Output of a DFT surrogate for materials that may not exist (not first-principles results)

ML-RPBE run on ZrMo3C4 (R-3m), (01-12) surface finished: CO adsorption energy (RPBE) = -1.48 eV
ML-RPBE run on tetragonal Al₂RhSb (110) (I4̄2d, no. 122) finished: RPBE ΔE_ads(*S) = -1.07 eV
ML-RPBE run on tetragonal SrCu₄Sn₂ (112) (I4/mcm, no. 140) finished: OOH adsorption energy (RPBE) = 2.73 eV
an ML model of the study of adsorption in HSE06 (starting from r²SCAN+rVV10's structures) run on rhombohedral CaMgCu₂ (101̄1) (R3̄m, no. 166) finished: adsorption energy E_ads of H at the HSE06 level = -0.49 eV
an ML model of the study of adsorption in HSE06 (starting from r²SCAN's structures) run on tetragonal HfTi₂O₆ (110) (P4₂/mnm, no. 136) finished: ΔE_ads(CO) at the HSE06 level = -0.32 eV
ML-RPBE run on tetragonal Sc₅ZrCu₄ (111) (P4/mmm, no. 123) finished: HCOO adsorption energy (RPBE) = -3.42 eV
ML-DFT (r2SCAN) run on tetragonal CaRh₂As₂ (001) (I4/mmm, no. 139) finished: meta-GGA (r2SCAN) adsorption energy for *N = 0.11 eV
ML-DFT (r2SCAN) run on Pt7Se2 (P21/c), (012) surface finished: meta-GGA (r2SCAN) adsorption energy for *O = 1.40 eV
an ML model of the study of adsorption in HSE06 (starting from r²SCAN+rVV10's structures) run on DyPtGe (P-62m), (11-21) surface finished: ΔE_ads(CO) at the HSE06 level = -1.11 eV
ML-RPBE run on orthorhombic V₃MoOs₂ (010) (Cmmm, no. 65) finished: OOH adsorption energy (RPBE) = 2.06 eV
ML-BEEF-vdW, on RPBE's structures run on cubic KAlO₂ (331) (Fd3̄m, no. 227) finished: H adsorption energy (BEEF-vdW) = -0.63 eV
ML-DFT (r2SCAN) run on orthorhombic Cr₃Ga₂₀Ge₅Au₂ (133) (Fmmm, no. 69) finished: meta-GGA (r2SCAN) adsorption energy for *S = -1.24 eV
ML-RPBE run on orthorhombic HfV₅Mo₆ (010) (Immm, no. 71) finished: RPBE ΔE_ads(*H) = -0.84 eV
an ML model of the study of adsorption in HSE06+D4 (starting from r²SCAN's structures) run on Ag2InAlTe4 (I-4), (211) surface finished: adsorption energy of oxygen from HSE06 with the D4 dispersion correction = 0.60 eV
ML-RPBE run on orthorhombic Ca₂Au₃As (100) (Pmmm, no. 47) finished: RPBE ΔE_ads(*C) = 3.74 eV
an ML model of the study of adsorption in HSE06 (starting from r²SCAN's structures) run on hexagonal CaMgGa₄ (101̄1) (P6̄m2, no. 187) finished: adsorption energy E_ads of H at the HSE06 level = -0.29 eV